Machine-learning estimates, not calculations

4H-SiC, extra Be atom between lattice sites adjacent to the F_C substitutional defect by surrogate HSE06 (remark: shallow levels aren't counted) -> thermodynamic +1/0 level above the valence band 2.35 eV
monoclinic ZrO2 (P21/c), W on the Zr sublattice paired with one C atom in place of a host O atom at nearest-neighbour distance by ML-HSE06 (remark: shallow levels aren't counted) -> transition level above valence band (0/-1) 4 eV
monoclinic HfO2, Ta_Hf-Cr_i pair by ML-HSE06 (remark: shallow levels aren't counted) -> +5/+4 ionization level above the VBM 0.97 eV